Q: What does ML-HSE give for glassy Mg22.7Al12.7Si4.4Sc3.9O56.3 (remark: a learned potential made the glass)?
A: The predicted bandgap with tail states is 4.93 eV.

Task: estimate the ML-HSE result for glassy silicon-arsenic-selenium (22 at.% Si, 32 at.% As and 46 at.% Se) (remark: a learned potential made the glass).
Answer: predicted band gap E_g excluding band-tail states 2.39 eV

Task: estimate the ML-HSE result for amorphous Mg41Al40Si19 oxide (remark: a learned potential made the glass).
Answer: predicted bandgap with tail states 5.06 eV

Q: What does ML-HSE give for amorphous As41Ge18Te31Se10 (remark: a learned potential made the glass)?
A: The predicted band gap E_g excluding band-tail states is 1.50 eV.

Task: estimate the ML-HSE result for amorphous Al47La21Mg20Sb12 oxide (remark: a learned potential made the glass).
Answer: predicted bandgap with tail states 4.81 eV

Task: estimate the ML-r2SCAN+D3 result for glassy antimony-selenium (39 at.% Sb and 61 at.% Se) (remark: a learned potential made the glass).
Answer: predicted band gap E_g excluding band-tail states 1.36 eV

Task: estimate the ML-HSE result for glassy Si17.2Mg8.6Y7.1Ti4.5O62.6 (remark: a learned potential made the glass).
Answer: predicted bandgap with tail states 4.69 eV

Task: estimate the ML-r²SCAN result for glassy Si15.3Ta12.7Sc3.8O68.2 (remark: a learned potential made the glass).
Answer: predicted bandgap with tail states 3.93 eV

Q: What does ML-r2SCAN+D3 give for glassy germanium-arsenic-selenium-sulfur (25 at.% Ge, 10 at.% As, 20 at.% Se and 45 at.% S) (remark: a learned potential made the glass)?
A: The predicted band gap E_g excluding band-tail states is 2.10 eV.

Q: What does ML-HSE give for amorphous Y39Ge33La21Ti7 oxynitride with 8% N (remark: a learned potential made the glass)?
A: The predicted bandgap with tail states is 4.35 eV.

Q: What does ML-HSE give for amorphous Ta68Si17Ti9Sc6 oxynitride with 6% N (remark: a learned potential made the glass)?
A: The predicted bandgap with tail states is 4.10 eV.

Q: What does ML-r2SCAN+D3 give for glassy arsenic-antimony-selenium (34 at.% As, 12 at.% Sb and 54 at.% Se) (remark: a learned potential made the glass)?
A: The predicted band gap E_g excluding band-tail states is 1.60 eV.

Q: What does ML-r2SCAN+D3 give for glassy germanium-tellurium-selenium (30 at.% Ge, 44 at.% Te and 26 at.% Se) (remark: a learned potential made the glass)?
A: The predicted band gap E_g excluding band-tail states is 1.10 eV.

Task: estimate the ML-HSE result for amorphous Si48Mg29Al23 oxide (remark: a learned potential made the glass).
Answer: predicted bandgap with tail states 5.44 eV

Q: What does ML-HSE give for amorphous Ga16As6Ge4S74 (remark: a learned potential made the glass)?
A: The predicted band gap E_g excluding band-tail states is 2.42 eV.

Q: What does ML-HSE give for amorphous Sb28S72 (remark: a learned potential made the glass)?
A: The predicted band gap E_g excluding band-tail states is 1.93 eV.

Task: estimate the ML-r2SCAN+D3 result for amorphous As9Te91 (remark: a learned potential made the glass).
Answer: predicted band gap E_g excluding band-tail states 0.85 eV

Task: estimate the ML-r²SCAN result for amorphous Si83Y17 oxide (remark: a learned potential made the glass).
Answer: predicted bandgap with tail states 4.86 eV

Q: What does ML-HSE give for amorphous As86Sc14 oxynitride with 13% N (remark: a learned potential made the glass)?
A: The predicted bandgap with tail states is 3.80 eV.

Q: What does ML-HSE give for glassy germanium-tellurium-sulfur (10 at.% Ge, 21 at.% Te and 69 at.% S) (remark: a learned potential made the glass)?
A: The predicted band gap E_g excluding band-tail states is 2.23 eV.

Task: estimate the ML-r²SCAN result for glassy Si24Ta8.2La3.6O45N19.3 (remark: a learned potential made the glass).
Answer: predicted bandgap with tail states 2.63 eV

Q: What does ML-HSE give for amorphous Ge30Si30S24Se16 (remark: a learned potential made the glass)?
A: The predicted band gap E_g excluding band-tail states is 1.96 eV.

Q: What does ML-HSE give for glassy silicon-selenium-sulfur (39 at.% Si, 24 at.% Se and 37 at.% S) (remark: a learned potential made the glass)?
A: The predicted band gap E_g excluding band-tail states is 3.09 eV.

Task: estimate the ML-HSE result for glassy Si16.8Y13.2Al6.6O63.4 (remark: a learned potential made the glass).
Answer: predicted bandgap with tail states 5.70 eV